compound & symmetry & functional & remark & minimum lattice contribution to the thermal conductivity [W/m-K] \\
\hline
V4GaC2N & P-6m2 & ML-r²SCAN & probably metallic, and in good metals electrons carry most of the heat & 2.16 \\
rhombohedral Pd$_{9}$In$_{3}$Sr$_{2}$F$_{30}$ & No. 146 & ML-r²SCAN & - & 0.684 \\
rhombohedral CrHf$_{5}$O$_{12}$ & No. 167 & ML-r2SCAN+U+rVV10 & - & 1.40 \\
cubic PtFe$_{3}$Ga$_{48}$Ho$_{16}$ & No. 225 & ML-r²SCAN & probably metallic, and in good metals electrons carry most of the heat & 0.722 \\
orthorhombic PbRe$_{4}$Cr$_{2}$Rb$_{2}$O$_{22}$ & No. 31 & ML-r²SCAN & - & 0.498 \\
tetragonal Ga$_{2}$Ti$_{2}$Mn & No. 127 & ML-r²SCAN & probably metallic, and in good metals electrons carry most of the heat & 1.15 \\
tetragonal Cr$_{2}$PrSi$_{2}$ & No. 139 & ML-r²SCAN & probably metallic, and in good metals electrons carry most of the heat & 1.02 \\
monoclinic Mg$_{2}$Li$_{2}$O$_{3}$ & No. 14 & ML-r²SCAN & - & 2.15 \\
monoclinic Sn$_{21}$Zr$_{20}$Mg$_{3}$ & No. 7 & ML-r²SCAN & probably metallic, and in good metals electrons carry most of the heat & 0.682 \\
tetragonal GaMoIr$_{2}$ & No. 139 & ML-r²SCAN & probably metallic, and in good metals electrons carry most of the heat & 0.99 \\
monoclinic VMn$_{6}$Pa$_{4}$Gd$_{2}$O$_{21}$ & No. 14 & ML-r2SCAN+U & - & 1.17 \\
triclinic Fe$_{2}$Ti$_{3}$PtP$_{6}$O$_{24}$ & No. 1 & ML-r2SCAN+U & - & 1.47 \\
NiIrTe & F-43m & ML-r²SCAN & probably metallic, and in good metals electrons carry most of the heat & 0.659 \\
tetragonal Al$_{3}$MnSc$_{4}$ & No. 123 & ML-r²SCAN & probably metallic, and in good metals electrons carry most of the heat & 1.03 \\
hexagonal Ga$_{3}$GdC$_{3}$ & No. 194 & ML-r²SCAN & probably metallic, and in good metals electrons carry most of the heat & 1.51 \\
hexagonal Rh$_{2}$Ga$_{9}$In$_{2}$Sr$_{3}$Ba$_{3}$ & No. 191 & ML-r²SCAN & probably metallic, and in good metals electrons carry most of the heat & 0.511 \\